A fitted model's guesses

Calculations on CaMgAu5 (I-4m2) with ML-r2SCAN yield an orientation-averaged linear expansion coefficient α(300 K) of 17.6 ×10⁻⁶ K⁻¹.

With an ML model of the study of adsorption in HSE06+D4 (starting from r2SCAN's structures), we obtain for the (021) surface of TaCoRhCu (Pmmm) an OH adsorption energy (HSE06+D4) of -1.68 eV.

With ML-HSE06, we obtain for a H interstitial in monoclinic Ti(SeO3)2 (P2_1/c) (remark: further charges may be stable) an ε(0/-) − Ev of 3.54 eV.

Calculations on the MnSb–Ge (111) interface with ML-r2SCAN yield an interfacial energy σ of 1.47 J/m2.

Calculations on the K-terminated cubic perovskite-type KMgF3 (001)–Nb (110) interface with ML-r2SCAN+rVV10 with HSE06 band edges yield an electron injection barrier of 3.12 eV.

With ML-r2SCAN, we obtain for orthorhombic magnesium scandium sulfide (Pbam) a static dielectric constant ε0 of 22.1.

Calculations on LaMnPO (P4/nmm) with ML-r2SCAN and HSE06 yield an electronic dielectric constant of 7.73.

With ML-r2SCAN, we obtain for a neutral O vacancy in Cs12O3Te2 (Pm) (O-rich) a formation energy E_f of 3.67 eV.

With an ML model of a learned potential, we obtain for As33Si21S46 glass a dens. of 2.51 g/cc.

With ML-DD-RSH-CAM, we obtain for an O-site vacancy in monoclinic Mg2Ga2O5 (C2/m) (remark: further charges may be stable) an ε(0/-) − Ev of 6.28 eV.

Calculations on Sc2SSe2 (Immm) with ML-r2SCAN+rVV10 yield a bulk modulus B of 59 GPa.

With ML-r2SCAN+rVV10, we obtain for the ζ-Fe2N-type V2C (110)–Al (111) interface (remark: this method failed a lab check) a work of interfacial separation per unit area of 3.64 J/m2.